These calculated values have been blurred a little, so none is exact.

In approximate PBE0, the ε(2+/−) − E$_{v}$ associated with C on N's site next to Li on Al's site in wurtzite AlN (P63mc) (remark: C_N–Li_Al(+2) has rearranged away from the named sites; C_N–Li_Al can rearrange into a lower defect) is about 2.4 eV.
Here the ε(2+/+) − E$_{v}$ for Si on Sc's site next to Zr on Sc's site in cubic Sc2O3 (Ia-3) is given by approximate HSE as about 4.57 eV.
Question: For Al replacing Ga complexed with a vacancy on the Ga sublattice (Al$_{Ga}$–V$_{Ga}$) in wurtzite GaN, what is the ε(−/2−) − E$_{v}$ in approximate HSE? Answer: about 1.9 eV.
With approximate PBE0, the ε(3+/+) − E$_{v}$ for Cl replacing O complexed with the O self-interstitial (Cl$_{O}$–O$_{i}$) in monoclinic ZrO$_{2}$ (P2$_{1}$/c) (remark: Cl_O–O_i(+3) has rearranged away from the named sites) is about 1.4 eV.
For Sc replacing Hf complexed with Ta replacing Hf (Sc$_{Hf}$–Ta$_{Hf}$) in HfO$_{2}$ (Pca2$_{1}$) (remark: some electrons of Sc_Hf–Ta_Hf(-4) may be the host's own; some electrons of Sc_Hf–Ta_Hf(-5) may be the host's own; Sc_Hf–Ta_Hf(-5) may not be converged), the ε(4−/5−) − E$_{v}$ expected from approximate PBE0 is about 5.91 eV.
Question: For Al replacing Zr complexed with C replacing O (Al$_{Zr}$–C$_{O}$) in ordered Hf$_{0.5}$Zr$_{0.5}$O$_{2}$ (Pc, ordered alloy) (remark: the host may rearrange around Al_Zr–C_O(+5); Al_Zr–C_O(+5) may not be converged), what is the ε(5+/3+) − E$_{v}$ in approximate HSE? Answer: 1.7 eV.
